Provenance: each value below was estimated by a machine-learned model emulating the named method, and none was calculated or measured. Some random noise has been added.

Evaluating the relaxed work of separation (impurity left on the energetically preferred surface) for a layer of CuPd(110) on a substrate of YF3(001) (β-YF3 structure) with 10.3 atoms of C per square nanometre sandwiched between them (remark: this method failed a lab check: a work of adhesion's change between two substrates) with ML-estimated r2SCAN+rVV10 gives 0.5 J/m².
For the LaGe/Si(001) heterointerface hosting a single Ta interstitial (remark: an idealized interface), the ML-estimated r2SCAN segregation energy (best interface site versus semiconductor bulk, negative values favour pile-up) is -1.3 eV.
For a layer of Ag(001) on a substrate of WO2(111) (tugarinovite structure) with 1.8e14 O atoms per square centimetre sandwiched between them (remark: this method has passed no lab check, and failed one on pairs that react), the ML-estimated r2SCAN+rVV10 interfacial work of separation is 0.90 J/m2.
For a system consisting of substitutional Ru on the Ce site directly beside the Bi-on-O substitution in CeO2 (Fm-3m), the ML-estimated HSE06 neutral-pair binding energy (positive when the pair is more stable than its separate neutral parts) is 4.3 eV.
The ML-estimated r2SCAN data give the impurity-modified work of separation for a layer of Cd(0001) on a substrate of B-ended aluminium diboride-type NbB2(0001) with a sheet density of 5.2e14 S atoms per cm² sandwiched between them (remark: not checked against measurements) as 0.6 J/m².
Modelling vanadium at an interstitial site at the interface of Ge(001) with an overlayer of VB (remark: an idealized interface) with ML-estimated r2SCAN, one finds that the bulk-to-interface transfer energy (dopant energy at the best interface site minus that in the semiconductor) is -3.8 eV.
The relaxed work of separation that ML-estimated r2SCAN assigns to a film of Ag(001) on PdCoO2(01-12) (delafossite structure) with H at 3.5 atoms per nm² at the interface (remark: not checked against measurements) is about 1.0 J/m2.
